* Ba6Ti3Nb8SO31 (P-1), S vacancy, in the growth that favours it most: ML-r2SCAN with HSE06 band edges (remark: further charges may be stable) formation energy with Fermi level in mid gap 0.08 eV
* triclinic Li2HgSnSeS3 (P1), Se vacancy, defect formation energy minimized over growth conditions: ML-r2SCAN with HSE06 band edges (remark: further charges may be stable) formation energy with Fermi level in mid gap 1.31 eV
* Pb2(AlO3)Br (P321), O vacancy, in the growth that favours it most: ML-r2SCAN with HSE06 band edges (remark: further charges may be stable) formation energy with Fermi level in mid gap 1.80 eV
* trigonal SrZn2Se3 (P-3m1), native Se interstitial, defect formation energy minimized over growth conditions: ML-r2SCAN+rVV10 with HSE06 band edges (remark: further charges may be stable) formation energy with Fermi level in mid gap 1.11 eV
* InGaAlSb3 (Imm2), Sb vacancy, in the growth that favours it most: ML-r2SCAN+rVV10 with HSE06 band edges (remark: further charges may be stable) formation energy with Fermi level in mid gap 2.04 eV
* tetragonal NaCa2ScO4 (I4/mmm), Na-on-Sc antisite, defect formation energy minimized over growth conditions: ML-r2SCAN with HSE06 band edges (remark: further charges may be stable) formation energy with Fermi level in mid gap -0.75 eV
* rhombohedral BiAlS3 (R3m), Bi vacancy, defect formation energy minimized over growth conditions: ML-r2SCAN+rVV10 with HSE06 band edges (remark: further charges may be stable) formation energy with Fermi level in mid gap 0.47 eV
* trigonal GaAl2P3 (P3m1), Ga-on-P antisite, defect formation energy minimized over growth conditions: ML-r2SCAN+rVV10 with HSE06 band edges (remark: further charges may be stable) formation energy with Fermi level in mid gap 2.47 eV
* inverse spinel magnesium gallate (P4_122), H interstitial defect: an ML model of the study of a defect (r2SCAN, against HSE06's band edges) (remark: further charges may be stable) defect's formation energy in mid-gap, under the growth that favours it 0.70 eV
* NdYSc2O6 (P2/c), F on O's site: an ML model of the study of a defect (r2SCAN, against HSE06's band edges, with one trapped carrier's self-interaction removed) (remark: further charges may be stable) defect's formation energy in mid-gap, under the growth that favours it -1.15 eV
* rhombohedral Pb2SbI (R-3m), H interstitial defect: an ML model of the study of a defect (r2SCAN+rVV10, against HSE06's band edges) (remark: further charges may be stable) defect's formation energy in mid-gap, under the growth that favours it 1.46 eV
* InAsSe3 (C2/m), P on Se's site, in the growth that favours it most: ML-r2SCAN+rVV10 with HSE06 band edges (remark: further charges may be stable) formation energy with Fermi level in mid gap 1.11 eV
* rhombohedral Ca2Mg4NiSe7 (R-3m), Mn dopant on a Ni site, defect formation energy minimized over growth conditions: ML-r2SCAN with HSE06 band edges (remark: further charges may be stable) formation energy with Fermi level in mid gap -0.16 eV
* lanthanum zirconate pyrochlore, vanadium dopant on a Zr site, defect formation energy minimized over growth conditions: ML-r2SCAN with HSE06 band edges (remark: further charges may be stable) formation energy with Fermi level in mid gap 0.72 eV
* orthorhombic CaZr2O5 (Pbam), Ca-on-Zr antisite, defect formation energy minimized over growth conditions: ML-r2SCAN with HSE06 band edges (remark: further charges may be stable) formation energy with Fermi level in mid gap 0.58 eV
* Sr8Sb5At (I-4), Sr vacancy, in the growth that favours it most: ML-r2SCAN with HSE06 band edges (remark: further charges may be stable) formation energy with Fermi level in mid gap 0.89 eV
* Tb2SnSe4 (P2/m), Se vacancy, in the growth that favours it most: ML-r2SCAN+rVV10 with HSE06 band edges (remark: further charges may be stable) formation energy with Fermi level in mid gap 2.63 eV
* monoclinic IrP2 (iridium diphosphide) (P2_1/c), S dopant on a P site, defect formation energy minimized over growth conditions: ML-r2SCAN with HSE06 band edges (remark: further charges may be stable) formation energy with Fermi level in mid gap 0.43 eV
* triclinic NbS3 (niobium trisulfide) (P-1), Cl dopant on a S site, defect formation energy minimized over growth conditions: ML-r2SCAN+rVV10 with HSE06 band edges (remark: further charges may be stable) formation energy with Fermi level in mid gap 1.09 eV
* cubic Zn3BeSe4 (P-43m), Li dopant on a Zn site: an ML model of the study of a defect (r2SCAN, against HSE06's band edges) (remark: further charges may be stable) defect's formation energy in mid-gap, under the growth that favours it -0.27 eV
* rhombohedral ordered Ga0.5Al0.5As (R3m), C dopant on an As site, defect formation energy minimized over growth conditions: ML-r2SCAN+rVV10 with HSE06 band edges (remark: further charges may be stable) formation energy with Fermi level in mid gap 1.06 eV
* rhombohedral SrLaAsS (R3m), Sr vacancy, defect formation energy minimized over growth conditions: ML-r2SCAN+rVV10 with HSE06 band edges (remark: further charges may be stable) formation energy with Fermi level in mid gap 2.54 eV
* YGeO3 (P-31m), interstitial H, in the growth that favours it most: ML-r2SCAN with HSE06 band edges (remark: further charges may be stable) formation energy with Fermi level in mid gap 1.17 eV
* orthorhombic Bi2Sc4O9 (Pbam), Rh dopant on a Bi site: an ML model of the study of a defect (r2SCAN, against HSE06's band edges) (remark: further charges may be stable) defect's formation energy in mid-gap, under the growth that favours it 1.69 eV